Approximate values: calculated results with some random noise added.

In approximate HSE, the transition level ε(2−/3−) measured from the VBM associated with Al on Zr's site next to Ti on Hf's site in HfZrO4 (Pc, an ordered alloy) is 5.23 eV.
Result for Al on Sc's site next to interstitial H in cubic Sc2O3 (Ia-3), approximate HSE level, association energy (positive = bound) for neutral defects: -0.1 eV.
The approximate r²SCAN prediction for the minimum computed energy of the pair at 4.26 Å relative to the pair at its shortest separation (total charge +3) of Ta substituting for Sn next to an O monovacancy in rutile SnO2 is about -0.31 eV.
Within the approximate r²SCAN approximation, the transition level ε(+/0) measured from the VBM for As substituting for N in wurtzite AlN (remark: As_N can rearrange into a lower defect) takes the value 1.27 eV.
Applied to N on O's site next to Si on Hf's site in HfO2 (Pca21), approximate HSE gives the metastable transition level ε(4−/5−) measured down from the CBM as 0.8 eV.
Entry for the GaP/Si(001) heterojunction with H incorporated interstitially at the interface (impurity sheet density 1.69×10¹⁴ cm⁻²): approximate HSE ΔE (interstitial in GaP interior minus main interface site) = 0.40 eV.
